ML estimates for real and hypothetical materials:

crystal, space group, functional, ρλ product along the best axis [×10⁻¹⁶ Ω m²]
MgTiInCu, P4/mmm, ML-r2SCAN meta-GGA, 15.3
Ta4Ti8Sn2GeAu3, "C2/m, monoclinic", ML-r2SCAN meta-GGA, 20.0
Y2NiRuSc4 intermetallic, "Amm2, orthorhombic", ML-r2SCAN meta-GGA, 18.0
HfNb2Os3 intermetallic, "P4/mmm, tetragonal", ML-r2SCAN meta-GGA, 8.2
ordered BaAu3Ga0.5In0.5, "R3m, rhombohedral", ML-r2SCAN meta-GGA, 19.9
Sc2Ni2Sn3, C2/m, ML-r2SCAN meta-GGA, 13.8
La6Ru2Sn intermetallic, "C2/m, monoclinic", ML-r2SCAN meta-GGA, 20.5
Mn5Fe2Co12 intermetallic, "R3, rhombohedral", ML-r2SCAN meta-GGA, 12.5
Ca2Ir2Ge2Co, "C2/m, monoclinic", ML-r2SCAN meta-GGA, 19.7
BaPt2Sn2 intermetallic, "P4/nmm, tetragonal", ML-r2SCAN meta-GGA, 12.5
CaIn8Ni2Ag2Ir4, "I4mm, tetragonal", ML-r2SCAN meta-GGA, 16.5
CaRh3GeSi, "P-6m2, hexagonal", ML-r2SCAN meta-GGA, 6.10
ThCu2V5 intermetallic, "Immm, orthorhombic", ML-r2SCAN meta-GGA, 13.1
strontium manganese aluminum telluride Sr2MnAlTe5, "Cmc21, orthorhombic", ML-r2SCAN+rVV10, 72
erbium zinc silicide ErZn11Si, "C2/m, monoclinic", ML-r2SCAN meta-GGA, 12.2
Mg4Rh5Ir intermetallic, "P4/mmm, tetragonal", ML-r2SCAN meta-GGA, 7.9
Nb6AsSe2, "Pnnm, orthorhombic", ML-r2SCAN meta-GGA, 17.3
NbCu3Pb10 intermetallic, "I4/m, tetragonal", ML-r2SCAN meta-GGA, 18.1
strontium rhodium phosphide Sr2RhP, "Amm2, orthorhombic", ML-r2SCAN+rVV10, 31.0
BaPt2Mg9 intermetallic, "I41/amd, tetragonal", ML-r2SCAN meta-GGA, 18.8
MgHf2Au6 intermetallic, "C2/m, monoclinic", ML-r2SCAN meta-GGA, 16.0
SmFe2SiC, "Cmcm, orthorhombic", ML-r2SCAN meta-GGA, 28.8
Ba2Re15In2 intermetallic, "P1, triclinic", ML-r2SCAN meta-GGA, 23.4
scandium protactinium bismuth telluride Sc2PaBi4Te10, "P63/mmc, hexagonal", ML-r2SCAN+rVV10, 59.2